Estimates from a network trained on simulations for possibly hypothetical materials (not first-principles results):

Within ML-DFT-HSE06, BaCaCs2Br6 (space group C2) is found to have an estimated VBM–CBM gap of 5.66 eV.
Within ML-DFT-HSE06, C18H20Hf4SnO6 (space group P-1) is found to have an estimated VBM–CBM gap of 3.91 eV.
Within ML-DFT-HSE06, LaSrK2Sb2 (space group P-4m2) is found to have an estimated VBM–CBM gap of 0.04 eV.
YHoLi2Te4 (space group P3m1) was studied in ML-DFT-HSE06 (remark: 4f levels left out), where its estimated VBM–CBM gap equals 1.69 eV.
PtC4N2H16I6 (space group Immm) was studied in ML-DFT-HSE06, where its estimated VBM–CBM gap equals 1.71 eV.
MnCd3O4 (space group Pmn21) was studied in ML-DFT-HSE06, where its estimated VBM–CBM gap equals 0.72 eV.
YRhSiSe3 (space group Cmcm) was studied in ML-DFT-HSE06, where its estimated VBM–CBM gap equals 0.00 eV.
Within ML-DD-RSH-CAM, Zn7SiN6 (space group P-4m2) is found to have an estimated VBM–CBM gap of 1.70 eV.
K2Rb4SbP (space group I4/m) was studied in ML-DFT-HSE06, where its estimated VBM–CBM gap equals 0.74 eV.
SnAg2BaC2 (space group P-3m1) was studied in ML-DFT-HSE06, where its estimated VBM–CBM gap equals 0.00 eV.
Within ML-DFT-HSE06, CdMg3O4 (space group Cmmm) is found to have an estimated VBM–CBM gap of 3.94 eV.
RbSbBrF3 (space group P-1) was studied in ML-DFT-HSE06, where its estimated VBM–CBM gap equals 4.91 eV.
Ag4LiF5 (space group I4) was studied in ML-DFT-HSE06, where its estimated VBM–CBM gap equals 1.64 eV.
Within ML-DFT-HSE06, Ag3Zn2Lu3Ca4Te12 (space group P2/m) is found to have an estimated VBM–CBM gap of 1.39 eV.
Within ML-DFT-HSE06, Bi2Ge3Se6 (space group R3m) is found to have an estimated VBM–CBM gap of 0.05 eV.
Ruddlesden-Popper Cu2K3F7 was studied in ML-DFT-HSE06, where its estimated VBM–CBM gap equals 3.15 eV.
Cu2HgSiSe3S (space group Cm) was studied in ML-DFT-HSE06, where its estimated VBM–CBM gap equals 1.11 eV.
Ga11Cr2Ge6O30 (space group P-1) was studied in ML-DFT-HSE06, where its estimated VBM–CBM gap equals 1.29 eV.
ScHf2Ga9 (space group P4/mmm) was studied in ML-DFT-HSE06, where its estimated VBM–CBM gap equals 0.00 eV.
Cu2Si6Ni4O15 (space group P21/c) was studied in ML-DFT-HSE06, where its estimated VBM–CBM gap equals 2.93 eV.
NiMnFeNbO6 (space group R3) was studied in ML-DFT-HSE06, where its estimated VBM–CBM gap equals 2.69 eV.
Within ML-DFT-HSE06, LiNiSeO4F (space group P-1) is found to have an estimated VBM–CBM gap of 5.10 eV.
Within ML-DD-RSH-CAM with spin-orbit coupling, Li7RbSi2O8 (space group C2221) is found to have an estimated VBM–CBM gap of 9.41 eV.
BiRbCsF5 (space group R3) was studied in ML-PBE0, where its estimated VBM–CBM gap equals 6.88 eV.
Nb3Sr2CsO10 (space group Pmc21) was studied in ML-HSEsol, where its estimated VBM–CBM gap equals 3.33 eV.
MoSn2CsF8 (space group P-1) was studied in ML-DFT-HSE06, where its estimated VBM–CBM gap equals 3.56 eV.
C12H8Ac2I2 (space group C2/m) was studied in ML-DFT-HSE06, where its estimated VBM–CBM gap equals 3.12 eV.
Within ML-DFT-HSE06, Rb3Te2S (space group P-62m) is found to have an estimated VBM–CBM gap of 1.24 eV.
Zn4Ag3CsF12 (space group Im-3) was studied in ML-DFT-HSE06, where its estimated VBM–CBM gap equals 3.86 eV.
YBa2Sb3Te8 (space group P21/m) was studied in ML-DFT-HSE06, where its estimated VBM–CBM gap equals 0.96 eV.
Within ML-DFT-HSE06, SnRb2O2 (space group P-1) is found to have an estimated VBM–CBM gap of 2.39 eV.
C16H14O6Zn (space group P21) was studied in ML-G0W0 with spin-orbit coupling, where its estimated VBM–CBM gap equals 5.25 eV.